A fitted model's guesses for possibly hypothetical materials:

Within ML-r²SCAN+rVV10, a hafnium oxide (110) [Fm-3m]/hafnium dihydride (101) [I4/mmm] junction (remark: this method failed a lab check) is found to have an ideal work of separation of 1.87 J m⁻².
Within ML-r2SCAN, the (01-12) surface plane of Ca9Pb3O2 [P-3m1, #164] is found to have a workfunction of 2.39 eV.
Pb3Ti2O7 [Cmc21, #36] was studied in ML-r²SCANh (remark: without LO-TO splitting), where its highest-frequency Γ mode without LO–TO splitting equals 757 cm^-1.
CdMgSeS [Cc, #9] (carriers: holes) was studied in ML-HSE06 with spin-orbit coupling where it matters, averaged at 300 K, over all directions, where its ⟨m_h*⟩ (HSE06) equals 1.01 m0.
Within ML-r2SCAN, Sc8CoAl3 [P63mc] is found to have a bulk modulus K of 73 GPa.
Within ML-HSE06, promethium sesquisulfide [R-3c, #167] (remark: 4f levels left out) is found to have a predicted bandgap of 3.42 eV.
Na2AlO2 [R-3m, #166] was studied in ML-r2SCAN, where its shear modulus μ equals 22.8 GPa.
Within ML-r2SCAN, amorphous Si0.48Y0.27Mg0.25O1.61 (remark: a learned potential made the glass) is found to have an energy of formation per atom of -3.19 eV per atom.
Within ML-HSE06, interstitial Sb in NaSbBr2Cl4 [P42/m] (remark: further charges may be stable) is found to have a transition level ε(+/0) measured from the VBM of 1.94 eV.
The (001) surface of FeAlO3 [Pnma] was studied in ML-r²SCAN+U, where its IP equals 6.65 eV.
amorphous Sb0.29Te0.6S0.11 was studied in ML-r²SCAN+D3 (remark: a learned potential made the glass), where its energy of formation per atom equals -0.01 eV per atom.
ZrTiZn2Bi2 [R3m] was studied in ML-r2SCAN, where its shear modulus μ equals 38.4 GPa.
amorphous In0.23Te0.2Se0.57 was studied in ML-r²SCAN+rVV10 (remark: a learned potential made the glass), where its elastic modulus (E) equals 24.6 GPa.
Fm-3m ZrB12(100) on Ia-3 Sc2O3(100) was studied in ML-r²SCAN+rVV10 with HSE06 band edges (remark: this method failed a lab check), where its electron injection barrier equals 1.70 eV.
Hf4ScTi3N4 [P213] was studied in ML-PBEsol, where its ΔH_f equals -1.32 eV per atom.
Li on Zn's site in Zn4Te3S [Pmn21] was studied in ML-r²SCAN+rVV10 with HSE06 band edges (remark: further charges may be stable), where its transition level ε(0/-) measured from the VBM equals 0.06 eV.
Within ML-r2SCAN, BaLi2In3GaO8 [P21, #4] is found to have a ΔH_f of -2.09 eV per atom.
Within ML-r²SCAN+rVV10 with HSE06 band edges, P4/nmm ZrSiSe(001) on P63mc ZnO(11-20) (remark: this method failed a lab check) is found to have an electron injection barrier of 0.50 eV.
Pr2Ti5TcO15 [Pm-3m, #221] was studied in ML-r2SCAN, where its conduction-band effective mass equals 1.30 m0.
ScAlV2O6 [P1] was studied in ML-HSE06, where its ε_∞ equals 4.48.
Within ML-r²SCAN+rVV10, rock salt-type potassium bromide (110) covered by ruthenium(0001) (remark: this method failed a lab check) is found to have an ideal work of separation of 0.58 J m⁻².
A dilute Fe solute in Sn [P63/mmc] was studied in ML-r2SCAN, where its solution enthalpy referenced to the pure solute element equals 2.03 eV.
Within ML-r2SCAN, MnGa2SeS3 [P1] is found to have an average lattice thermal conductivity κ_L at 300 K without isotope scattering (Boltzmann transport equation, r2SCAN) of 9.2 W/mK.
Within an ML model of a dielectric-dependent hybrid+SOC, the junction between calcium hafnate and silver antimonate on PrScO3(001) (remark: this method failed a lab check) is found to have an electron barrier from CaHfO3 into AgSbO3 of -4.04 eV.
Within ML-HSE06, the (10-10) surface plane of Gd3ZnAlS7 [P63, #173] (from the bulk band edges) is found to have an IP of 6.39 eV.
Substitutional silicon on the aluminum site in AgCdAlTe3 [Cm, #8] was studied in ML-r²SCAN+rVV10 with HSE06 band edges (remark: further charges may be stable), where its transition level ε(+/0) measured from the VBM equals 0.80 eV.
RbTlRuF6 [P312, #149] was studied in ML-HSE06, where its predicted bandgap equals 2.37 eV.
Hf2Ta3Ti5Zn10 [P4/mmm, #123] was studied in ML-r2SCAN, where its plasma frequency equals 2.48 eV.
A neutral indium-site vacancy in HgIn2Te4 [R-3m, #166] (In-rich regime) was studied in ML-r2SCAN, where its E_f equals 1.86 eV.
Substitutional oxygen on the fluorine site in Ba3HfF10 [Cmcm, #63] was studied in ML-HSE06 (remark: further charges may be stable), where its transition level ε(0/-) measured from the VBM equals 4.00 eV.
The (100) surface plane of barium molybdate(VI) [Ibam, #72] was studied in ML-r2SCAN, where its γ_surf equals 0.35 J m⁻².
Within ML-r2SCAN, Co12Pt3Rh [P4/mmm] is found to have a predicted bandgap of 0.00 eV.